Estimates, from a fitted model

Columns: ML-estimated band gap [electron-volts]; ML-estimated bulk modulus [GPa]; ML-estimated total thermal conductivity [W/(cm K)]
KEuSnS<sub>4</sub> = 1.5, 27, 0.0127
Na2ZnGe3Te8 = 1.1, 20, 0.0064
Ag1.84Cu0.16ZnSnTe4 = 0.76, 40, 0.0108
FeGe<sub>4</sub>Sb<sub>4</sub> = 0.35, 66, 0.0184
Cs<sub>2</sub>V<sub>3</sub>SeO<sub>6</sub> = 1.0, 30, 0.0134
SrAlSi<sub>0.25</sub>Sn<sub>0.75</sub>H = 0.55, 43, 0.0293
Sr<sub>3</sub>Pr<sub>2</sub>Se<sub>4</sub>S<sub>2</sub> = 2.4, 50, 0.0125
RhSI (P2<sub>1</sub>/c, No. 14) = 1.1, 31, 0.053
KBi (P2<sub>1</sub>/c, No. 14) = 0.31, 16, 0.0102
Ba<sub>2</sub>ErBr<sub>7</sub> = 5.4, 25, 0.00492
AgAl<sub>0.2</sub>Fe<sub>0.8</sub>O<sub>2</sub> = 2.0, 150, 0.0334
KGdSe2 = 3.1, 38, 0.0230
Y<sub>0.25</sub>Al<sub>0.75</sub>SbO<sub>4</sub> = 4.4, 200, 0.088
Rb2TiCu1.8Ag0.2S4 = 2.2, 35, 0.0115
Cd<sub>0.94</sub>Ni<sub>0.06</sub>Cu<sub>2</sub>SnSe<sub>4</sub> = 1.0, 59, 0.0246
ZrTiS<sub>4</sub> = 1.0, 42, 0.0421